Learned estimates of DFT results for possibly hypothetical materials

amorphous silicon hafnium boron lanthanum oxide (Si₀.₄₈Hf₀.₂₅B₀.₁₇La₀.₁O₁.₈₆₅); ML-r2SCAN with HSE06's shift (remark: a learned potential made the glass; this method failed a lab check); estimated Tauc gap 6.29 eV
amorphous Si41Cu22Ti21Lu16 oxide; ML-r2SCAN with HSE06's shift (remark: a learned potential made the glass; this method failed a lab check); estimated Tauc gap 4.28 eV
a-HfAlON (24 at.% Hf, 14.1 at.% Al, 47.7 at.% O and 14.2 at.% N); ML-r2SCAN with HSE06's shift (remark: a learned potential made the glass; this method failed a lab check); estimated Tauc gap 4.08 eV
amorphous aluminum titanium oxide (Al₀.₅₇Ti₀.₄₃O₁.₇₁₅); ML-r2SCAN with HSE06's shift (remark: a learned potential made the glass; this method failed a lab check); estimated Tauc gap 4.23 eV
a-Al-Y-Sc-O (cation ratio Al:Y:Sc = 64:29:7); ML-r2SCAN with HSE06's shift (remark: a learned potential made the glass; this method failed a lab check); estimated Tauc gap 5.83 eV
amorphous silicon tantalum boron titanium oxide (Si₀.₆₇Ta₀.₁₃B₀.₁₃Ti₀.₀₇O₂); ML-r2SCAN with HSE06's shift (remark: a learned potential made the glass; this method failed a lab check); estimated Tauc gap 5.13 eV
a-S-Ge-Se (33 at.% Ge and 29 at.% Se, balance S); ML-r2SCAN with HSE06's shift (remark: a learned potential made the glass; this method failed a lab check); estimated Tauc gap 1.87 eV
amorphous zirconium tantalum aluminum oxide (Zr₀.₄₂Ta₀.₃₆Al₀.₂₂O₂.₀₇); ML-r2SCAN with HSE06's shift (remark: a learned potential made the glass; this method failed a lab check); estimated Tauc gap 4.91 eV
amorphous indium aluminum silicon oxide (In₀.₆₆Al₀.₁₉Si₀.₁₅O₁.₅₇₅); ML-r2SCAN with HSE06's shift (remark: a learned potential made the glass; this method failed a lab check); estimated Tauc gap 2.85 eV
amorphous S17Se83; ML-r2SCAN with HSE06's shift (remark: a learned potential made the glass; this method failed a lab check); estimated Tauc gap 1.57 eV
a-Te-S-Zr (23 at.% S and 22 at.% Zr, balance Te); ML-r2SCAN with HSE06's shift (remark: a learned potential made the glass; this method failed a lab check); estimated Tauc gap 0.96 eV
amorphous Hf60Ta33Al7 oxide; ML-r2SCAN with HSE06's shift (remark: a learned potential made the glass; this method failed a lab check); estimated Tauc gap 4.93 eV